(0001)-oriented Lu6MnO12 surface [R-3] | ML-r2SCAN | work function: 6.18 eV
CuTi/a-SiO2 gate stack | ML-r2SCAN (remark: a learned potential made the glass; this method failed a lab check) | Φm,eff: 3.93 eV
Sc3Al6Zn13GaRh2 [Cm] | ML-r2SCAN | predicted E_gap: 0.00 eV
Y2MnAlSi2 [Pmm2] | ML-r2SCAN | shear modulus of elasticity: 66 GPa
amorphous Sb34Si7Te50S9 | ML-r2SCAN (remark: a learned potential made the glass) | DC dielectric constant: 30.9
F-43m InAs(110) on P4/mmm K2PtCl4(100) | ML-r2SCAN+rVV10 (remark: this method failed a lab check) | work of separation: 0.17 J m-2
(3 1 1)-oriented NiGeP3 surface [Fd-3m] | ML-r2SCAN | work function: 4.95 eV
tetragonal Zr(100) on a tetragonal ZnSnAs2(101) substrate, coincidence cell 2 | ML-r2SCAN+rVV10 (remark: this method failed a lab check) | work of separation: 2.98 J m-2
Dy4GaSbS9 [Aea2] | ML-HSE06 (remark: 4f levels left out) | predicted E_gap: 3.12 eV
Na2ZnBr4 [Pnma], evaluated at temperature T = 300 K | ML-r2SCAN+rVV10 | kL (no isotope scattering): 0.70 W/m·K
Sr0.5Ca0.5SnO3/BaTiO3 heterojunction on a (001) Ba0.5Pb0.5ZrO3 substrate | an ML model of a dielectric-dependent hybrid+SOC (remark: this method failed a lab check) | barrier height for holes going from the first layer to the second layer: -0.92 eV
ScLuO3 [R-3], evaluated at temperature T = 300 K | ML-r2SCAN | kL (no isotope scattering): 10.3 W/m·K
Si12H21F2NO3Se [P21] | ML-r2SCAN+rVV10 | predicted E_gap: 3.65 eV
Mg0.64Si0.36O0.652N0.472 glass | ML-r2SCAN (remark: a learned potential made the glass) | DC dielectric constant: 9.7
CdCu2Ni2SbO7 [P-1] | ML-r2SCAN | κL (avg., isotopically pure, 300 K, r2SCAN-BTE): 6.6 W/m·K
Ba4Sc2Fe2O11 [Pmc21] | ML-r2SCAN+U | effective mass of electrons: 4.1 m0
amorphous Sb49Mg38Y13 oxide | ML-r2SCAN (remark: a learned potential made the glass) | formation energy: -2.44 eV atom⁻¹
(Lu2O3)0.333(WO3)0.467(HfO2)0.2 glass | ML-r2SCAN+rVV10 (remark: a learned potential made the glass) | mass density ρm: 7.88 g/cc
Cs4ZnCd3O6 [P1], (011) surface, from the bulk band edges | ML-HSE06 | VBM depth below vacuum: 3.61 eV
Hf6AlGa3C2 [C2/m], Al and Hf on each other's sites, charge: 0 | ML-r2SCAN | site-exchange energy for two neighboring atoms: 2.29 eV
PtN2S2 [C2/m], H interstitial defect (H_i) | ML-r2SCAN+rVV10 with HSE06 band edges (remark: further charges may be stable) | acceptor ionization energy (0/1-): 2.09 eV
SrCaBN2I [R3m] | ML-r2SCAN, without spin-orbit coupling, over all directions | effective mass of electrons: 0.42 m0
Ba7LaAlAg28Ir8 [P4/mmm] | ML-r2SCAN | plasma frequency: 2.87 eV
(0001)-oriented Sr2PdSn6 surface [P63/m] | ML-r2SCAN | γ_surf: 0.51 J m-2
Co17Ni12 [I-43m] | ML-r2SCAN | bulk modulus B: 213 GPa
(0 0 1)-oriented Er2Pt9Ga3 surface [Cmcm] | ML-r2SCAN | γ_surf: 1.56 J m-2
Sr8PdGe2 [C2/m], Sr migration by the vacancy mechanism, path: the easiest | ML-r2SCAN+rVV10 on a learned potential's paths | diffusion barrier: 0.38 eV
Ni3O4 [Pbam] | ML-r2SCAN (remark: without LO-TO splitting) | highest Γ-point phonon frequency: 649 cm-1
(-1 1 1)-oriented Sb3VO7 surface [P-1], from the bulk band edges | ML-HSE06 | VBM depth below vacuum: 6.71 eV
CaPb3/ZnO(10-10) | ML-r2SCAN | interfacial energy: -1.08 J m-2
LiMg3Pt2Ga2 [P3m1], (10-13) surface | ML-r2SCAN | work function: 3.62 eV
Ti13CoNiRuO32 [P21] | ML-r2SCAN+U | effective mass of electrons: 10.1 m0